A vacant O site in Ti<sub>2</sub>P<sub>5</sub>O<sub>16</sub> [P2/c] was studied in an ML model of the study of a defect (r2SCAN+rVV10, against HSE06's band edges) (remark: further charges may be stable), where its defect's formation energy in mid-gap, under the growth that favours it equals 1.15 eV. La<sub>5</sub>Y<sub>5</sub>Zn<sub>4</sub>Cd<sub>10</sub> [C2] was studied in ML-DFT-r2SCAN, where its phonon-limited resistivity at 300 K equals 126 μΩ cm. Within ML-DFT-r2SCAN, Cu<sub>7</sub>InV<sub>8</sub>O<sub>32</sub> [C2/m] is found to have a predicted band gap of 0.48 eV. TaMo<sub>2</sub>AlB<sub>4</sub> [Pmmm] was studied in ML-DFT-r2SCAN, where its plasma frequency equals 4.84 eV. MnAl<sub>2</sub>Si [Cmcm] was studied in ML-DFT-HSE06, where its predicted band gap equals 0.00 eV. TiSc on an amorphous SiO<sub>2</sub> substrate was studied in ML-DFT-r2SCAN (remark: a learned potential made the glass), where its unrelaxed work of separation equals 3.73 J/m². Within ML-DFT-HSE06, Ba<sub>3</sub>W<sub>2</sub>O<sub>9</sub> [C2/c] is found to have a predicted band gap of 4.51 eV. Within ML-DFT-HSE06, Rb<sub>14</sub>TiPoTe<sub>3</sub>Se<sub>5</sub> [P-1] is found to have a predicted band gap of 1.91 eV.